# Values estimated by a neural network

Calculations on TaCu5SiAu2 in P21/m with ML-r²SCAN yield a plasma energy of 3.8 eV. With ML-r²SCAN, we obtain for Y13Mg2NiPt in Cmme, no. 67 a plasma energy of 1.5 eV. With ML-r²SCAN, we obtain for BaAu2In2 in Pnma, no. 62 a plasma energy of 3.5 eV. Calculations on Bi3RuMn3Ge2 in P-62m, no. 189 with ML-r²SCAN yield a plasma energy of 3.3 eV. Calculations on Li8Cd2Ge3C4 in P21/m with ML-r2SCAN, from the Fermi surface yield an average unscreened plasma frequency of 3.7 eV. Calculations on CaGa in Pm-3m, no. 221 with ML-r²SCAN yield a plasma energy of 6.7 eV. Calculations on Sc3TcGa2 in Cmmm, no. 65 with ML-r²SCAN yield a plasma energy of 3.2 eV. Calculations on Nb3In3Fe7Ir7 in C2/m with ML-r²SCAN yield a plasma energy of 2.5 eV. Calculations on Dy3Ga3Sn in Cm, no. 8 with ML-r²SCAN yield a plasma energy of 2.8 eV. With ML-r²SCAN, we obtain for V12GaSn3 in Pmmm, no. 47 a plasma energy of 1.5 eV. With ML-r²SCAN, we obtain for CaRh2Bi in Fm-3m, no. 225 a plasma energy of 4.3 eV. With ML-r²SCAN, we obtain for Y2ZrZn7 in P-4m2, no. 115 a plasma energy of 4.1 eV.